Compound & Space group & System & Method & Remark & Result \\
\hline
Pb solute in Ti at 900 K & - & - & ML-DFT (r2SCAN) & - & ΔG_seg at grain boundaries -0.34 eV \\
Ir₂Si on a β-Ga₂O₃ (100) substrate & - & - & ML-DFT (r2SCAN) & - & γ_int 1.25 J m⁻² \\
amorphous antimony-selenium-sulfur (19 at.% Sb, 69 at.% Se and 12 at.% S) & - & - & ML-r²SCAN+rVV10 & a learned potential made the glass & density ρ 4.50 g/cc \\
β-AlInₓGa₁₋ₓO₃ (x = 0.5)/β-AlGaO₃ heterojunction, (001) orientation, at the in-plane lattice constant of β-AlIn₀.₂₅Ga₀.₇₅O₃ & - & - & an ML model of a dielectric-dependent hybrid + spin-orbit coupling & this method failed a lab check & E_c(β-AlGaO₃) - E_c(β-AlIn₀.₅Ga₀.₅O₃) 0.81 eV \\
Ca3MgSn2 & Ibam & (121) surface, from the bulk band edges & ML-DFT (r2SCAN) & - & ionization potential 3.11 eV \\
Ag6 La1 Y5 & Cmmm & - & ML-DFT (r2SCAN) & - & ħω_p 4.15 eV \\
Ba2 Si1 Zn1 & R3m & (11-20) surface plane & ML-r²SCAN+rVV10 & - & surface energy σ 0.53 J m⁻² \\
Ca1 Pd9 Sn2 & P4/mmm & (1 1 0) surface plane & ML-DFT (r2SCAN) & - & surface energy σ 1.35 J m⁻² \\
F-43m CdTe(110) on P63/mmc InSe(0001) & - & - & ML-r²SCAN+rVV10 & this method failed a lab check & ideal work of separation 0.18 J m⁻² \\
ZnₓCd₁₋ₓSe (x = 0.1875)/AlₓGa₁₋ₓAs (x = 0.3125) heterojunction, (001) orientation, at the in-plane lattice constant of Al₀.₅Ga₀.₅As & - & - & ML-HSE06 + spin-orbit coupling & this method failed a lab check & E_c(Al₀.₃₁₂₅Ga₀.₆₈₇₅As) - E_c(Zn₀.₁₈₇₅Cd₀.₈₁₂₅Se) 0.82 eV \\
β-(AlₓGa₁₋ₓ)₂O₃ (x = 0.375)/β-AlInₓGa₁₋ₓO₃ (x = 0.5) heterojunction, (−201) orientation, at the in-plane lattice constant of β-Al₀.₅In₀.₂₅Ga₁.₂₅O₃ & - & - & an ML model of a dielectric-dependent hybrid + spin-orbit coupling & this method failed a lab check & E_v(β-Al₀.₇₅Ga₁.₂₅O₃) - E_v(β-AlIn₀.₅Ga₀.₅O₃) -0.29 eV \\
KNiHS6 & P312 & - & ML-hybrid DFT (HSE06) & - & high-frequency relative permittivity 6.01 \\
RuAl (110)/LiTaO₃ (11−20) stack & - & - & ML-r²SCAN+rVV10 with HSE06 band edges & - & n-type SBH 1.49 eV \\
Ag1 In1 S4 Sn1 & P4₁22 & (1 1 0) surface plane, from the bulk band edges & ML-DFT (r2SCAN) & - & ionization potential 6.20 eV \\
KRb3As4F24 & R-3m & - & ML-hybrid DFT (HSE06) & - & estimated band gap 7.88 eV \\
Ca₃SnO (110) on PbS (100) & - & - & ML-r²SCAN+rVV10 & this method failed a lab check & ideal work of separation 0.85 J m⁻² \\
a-Si₂₁.₈P₅.₄B₅Al₁.₃O₆₆.₅ & - & - & ML-r²SCAN+rVV10 & a learned potential made the glass & Young's modulus 56 GPa \\
Be1 Mn1 Se2 & P-4m2 & Be_Mn center, in the growth that favours it most & ML-r²SCAN+rVV10 with HSE06 band edges & further charges may be stable & defect formation energy with E_F halfway between the VBM and CBM 0.09 eV \\
Al1 C4 N1 Si4 & Cmc2₁ & (0 1 0) surface plane & ML-DFT (r2SCAN) & - & ionization potential 5.08 eV \\
CaGe4O9 & C2 & - & ML-hybrid DFT (HSE06) & - & estimated band gap 5.20 eV \\
graţianite (MnBi₂S₄) & - & (1 0 -2) surface plane, from the bulk band edges & ML-hybrid DFT (HSE06) & - & ionization potential 5.23 eV \\
Au1 Ca3 Pd1 & P2₁/c & - & ML-DFT (r2SCAN) & - & modulus of rigidity (G) 15.9 GPa \\
C3 Hf1 Sc2 & P4/nmm & (1 0 1) surface plane & ML-DFT (r2SCAN) & - & work function 3.51 eV \\
Zr5PdSb3 & P63/mcm & - & ML-DFT (r2SCAN) & - & bulk modulus B_0 126 GPa \\